Machine-learning estimates, not calculations

ML-r2SCAN+rVV10 run on film of MgPd(100) on CdTe(100) (remark: this method failed a lab check: work of separation) finished: work of separation = 1.65 J/m²
ML-r2SCAN+rVV10 run on film of Pt(100) on RbSmS2(10-11) (remark: this method failed a lab check: work of separation) finished: work of separation = 1.45 J/m²
ML-r2SCAN+rVV10 run on film of CoF2(100) on CaI2(0001) finished: work of separation = 0.18 J/m²
ML-r2SCAN+rVV10 run on Ce(001)–orthorhombic perovskite-type LaInO3(100) interface (remark: this method failed a lab check: a work of adhesion's change between two substrates) finished: work of separation = 2.81 J/m²
ML-r2SCAN+rVV10 run on film of Pt2Si(112) on Yb(111) finished: work of separation = 3.65 J/m²
ML-r2SCAN+rVV10 run on Cu(111)–CrB-type NbB(111) interface (remark: this method has passed no lab check, and failed one on pairs that react) finished: work of separation = 3.52 J/m²
ML-r2SCAN+rVV10 run on Fm-3m ThO2(110) on Fd-3m Si(100) finished: work of separation = 1.24 J/m²
ML-r2SCAN+rVV10 run on Pnma ZrPtGe(100) on P4/mmm FePt(001) finished: work of separation = 4.65 J/m²
ML-r2SCAN+rVV10 run on film of Cd(10-11) on NiO(100) (remark: this method failed a lab check: work of separation) finished: work of separation = 0.77 J/m²
ML-r2SCAN+rVV10 run on film of Ta2Se3(10-1) on Ag2BaSnS4(001) (remark: this method failed a lab check: work of separation) finished: work of separation = 0.37 J/m²
ML-r2SCAN+rVV10 run on Fd-3m SrPd2(110) on F-43m GaAs(110) (remark: this method failed a lab check: work of separation) finished: work of separation = 1.72 J/m²
ML-r2SCAN+rVV10 run on film of LaZn5(0001) on Te2O5(001) (remark: this method failed a lab check: work of separation) finished: work of separation = 1.36 J/m²